Estimates for ideal, clean interfaces

According to ML-r2SCAN+rVV10, Cmcm TaB(010) on P63cm YInO3(10-10) (remark: this method failed a lab check: work of separation) has an interfacial work of separation of 3.5 J/m^2.
According to ML-r2SCAN+rVV10, P4/mmm BaNb4O6(100)/Fd-3m HfW2(100) has an interfacial work of separation of 3.63 J/m^2.
At the ML-r2SCAN+rVV10 level, the Na(110)–Al2O3(100) (β-gallia type) interface (remark: this method failed a lab check: a work of adhesion's change between two substrates) shows an interfacial work of separation of 0.42 J/m^2.
At the ML-r2SCAN+rVV10 level, I-4 Ni3P(110) on I4/mcm CoSn2(100) shows an interfacial work of separation of 1.81 J/m^2.
According to ML-r2SCAN+rVV10, the V(110)–rutile-type ZnF2(100) interface (remark: this method has passed no lab check, and failed one on pairs that react) has an interfacial work of separation of 2.57 J/m^2.
At the ML-r2SCAN+rVV10 level, the Pb(111)–ζ-Fe2N-type Mo2C(111) interface (remark: this method has passed no lab check, and failed one on pairs that react) shows an interfacial work of separation of 2.1 J/m^2.
At the ML-r2SCAN+rVV10 level, Pm-3m TaIr3(100) on Pm-3m MgPd(100) shows an interfacial work of separation of 4.36 J/m^2.
According to ML-r2SCAN+rVV10, Pm-3m MgPd(110) on P21/m HfS3(001) (remark: this method failed a lab check: work of separation) has an interfacial work of separation of 1.18 J/m^2.
At the ML-r2SCAN+rVV10 level, P-3m1 PdTe2(0001) on Fddd TiSi2(001) shows an interfacial work of separation of 1.56 J/m^2.
According to ML-r2SCAN+rVV10, Pm-3m NiAl(110)/P63/mmc Zr(0001) has an interfacial work of separation of 3.74 J/m^2.
At the ML-r2SCAN+rVV10 level, P63/mmc Tc(0001)/R-3 La4Ti3O12(01-12) (remark: this method failed a lab check: work of separation) shows an interfacial work of separation of 1.36 J/m^2.
According to ML-r2SCAN+rVV10, Cmcm Nb2B3(010) on I-42d CuBS2(101) (remark: this method failed a lab check: work of separation) has an interfacial work of separation of 2.6 J/m^2.
According to ML-r2SCAN+rVV10, I41/amd CaCrO4(100) on P63/mmc Li3P(0001) has an interfacial work of separation of 0.73 J/m^2.
According to ML-r2SCAN+rVV10, Fm-3m Al(100)/P213 RhSi(110) has an interfacial work of separation of 2.15 J/m^2.
At the ML-r2SCAN+rVV10 level, Pm-3m YbIn(110)/P42/nmc ZrO2(001) (remark: this method failed a lab check: work of separation) shows an interfacial work of separation of 1.44 J/m^2.
At the ML-r2SCAN+rVV10 level, Pm-3m HfRu(110) on Fm-3m YB12(110) shows an interfacial work of separation of 4.26 J/m^2.
At the ML-r2SCAN+rVV10 level, I4/mmm MoSi2(110)/Fm-3m K2PdCl6(111) (remark: this method failed a lab check: work of separation) shows an interfacial work of separation of 1.2 J/m^2.
At the ML-r2SCAN+rVV10 level, Pm-3m BaSnO3(110)/Ima2 Ba2In2O5(100) shows an interfacial work of separation of 2.32 J/m^2.
According to ML-r2SCAN+rVV10, Pnnm PtGe2(110)/I4/mmm SnF4(001) (remark: this method failed a lab check: work of separation) has an interfacial work of separation of 0.31 J/m^2.
At the ML-r2SCAN+rVV10 level, Pm-3m ScPd3(110)/Pm-3m TbMg(100) shows an interfacial work of separation of 3.8 J/m^2.
At the ML-r2SCAN+rVV10 level, I4/mmm Ba2SnO4(001)/C2/m Ga4GeO8(001) shows an interfacial work of separation of 1 J/m^2.
According to ML-r2SCAN+rVV10, Pm-3m SrHg(100) on P63/mmc Ru(0001) has an interfacial work of separation of 2.44 J/m^2.
According to ML-r2SCAN+rVV10, Cmcm ScGe(111)/Pna21 ZnGeN2(010) (remark: this method failed a lab check: work of separation) has an interfacial work of separation of 1.91 J/m^2.
According to ML-r2SCAN+rVV10, P-3m1 CaMg2N2(0001)/Fm-3m SrS(100) has an interfacial work of separation of 0.56 J/m^2.
According to ML-r2SCAN+rVV10, I4/mcm Fe2B(001)/Ia-3 Sc2O3(100) (remark: this method failed a lab check: work of separation) has an interfacial work of separation of 1.37 J/m^2.
According to ML-r2SCAN+rVV10, Pm-3m NdCd(110)/Fm-3m HfC(100) has an interfacial work of separation of 2 J/m^2.
At the ML-r2SCAN+rVV10 level, I4/mcm Ta2B(001)/Im-3m Cr(100) shows an interfacial work of separation of 4.21 J/m^2.
At the ML-r2SCAN+rVV10 level, P3m1 CuScS2(11-20)/I-42d CuInSe2(101) shows an interfacial work of separation of 0.77 J/m^2.
At the ML-r2SCAN+rVV10 level, Zr(0001) on N-ended Ti3AlN(111) (antiperovskite structure) (remark: this method has passed no lab check, and failed one on pairs that react) shows an interfacial work of separation of 4.08 J/m^2.
At the ML-r2SCAN+rVV10 level, Fm-3m VN(100)/P63/mmc Cr2AlC(0001) shows an interfacial work of separation of 3.33 J/m^2.
At the ML-r2SCAN+rVV10 level, the Ce(111)–MnP-type PtSi(210) interface (remark: this method has passed no lab check, and failed one on pairs that react) shows an interfacial work of separation of 3.11 J/m^2.
According to ML-r2SCAN+rVV10, P4/mbm Mo3B2(201)/Imma BaPbO3(121) (remark: this method failed a lab check: work of separation) has an interfacial work of separation of 3.68 J/m^2.